Approximate values: calculated results with some random noise added.

Checked the approximate HSE06 migration energy (Em) for three-dimensional transport for Mo migration by the interstitial mechanism in CdTe (F-43m, zinc-blende, charge +1, unpaired electrons: 5) and got 0.5 eV.
For the partitioning energy (bulk Ge minus bulk Si) for substitutional Tl on Ge or Si sites at the Ge/Si(111) interface (1.95×10¹⁴/cm²), the approximate HSE06 value is -0.39 eV.
Within the approximate r2SCAN approximation, the migration energy (Em) for three-dimensional transport for interstitial lanthanum diffusion in GaP (triply positive) takes the value about 0.98 eV.
Approximate HSE06 puts the complex binding energy (Ge_{Zr}^{×} + V_{O}^{••} -> (Ge_{Zr}-V_{O})^{••}, positive means attraction) for a Ge_{Zr}-V_{O} pair in m-ZrO2 at about 0.92 eV.
For the unrelaxed work of separation W_sep of ML tungsten disulfide/nickel ditelluride, approximate r²SCAN+rVV10 yields 0.35 J m⁻².
Note that the approximate HSE06 complex binding energy (Fermi energy at mid-gap, positive means attraction) for a F_{N}-Si_{Ga} pair in GaN is -1.49 eV.
When a Sc_{Zr}-V_{O} pair in baddeleyite (ZrO2) (remark: at or just beyond a band edge in HSE06) is treated with approximate PBE0, the (1-/2-) defect level below the bottom of the conduction band is 0.5 eV.
Our approximate r2SCAN estimate of the lowest calculated energy vs. the NN pair (charge +1, separation 3.85 Å) for C on Si's site next to P on Si's site in diamond cubic Si (Fd-3m) is -0.54 eV.
Density functional theory with approximate r2SCAN puts the migration energy (Em) for three-dimensional transport for interstitial hafnium diffusion in AlAs (singly positive, unpaired electrons: 3) (remark: If the spin changes on the way, to 1 unpaired electrons, the barrier in r2SCAN could be as low as 1.39 eV) at 1.74 eV.
The table lists the approximate HSE06 migration energy (Em) for three-dimensional transport for interstitial potassium diffusion in GaP (singly positive) as 1.57 eV.
